Surrogate-model predictions

ML-predicted HSE06 predicts that the Al_Hf-K_Hf complex in o-HfO2 [Pca21] (remark: shallow levels aren't counted) has a position of the -2/-4 level above the VBM of 2.3 eV.